Approximate values from a learned model for known or invented materials (not calculations).

1. Al₄Ra₃O₉ in P4₂/nmc, temperature: 300: ML-r2SCAN meta-GGA average lattice thermal conductivity κL at room temperature without isotope scattering (Boltzmann transport equation, r2SCAN) 2.58 W/(m·K)
2. NpCe₃Na₄S₈ in R-3m, temperature: 300: ML-r²SCAN+rVV10 average lattice thermal conductivity κL at room temperature without isotope scattering (Boltzmann transport equation, r2SCAN) 3.01 W/(m·K)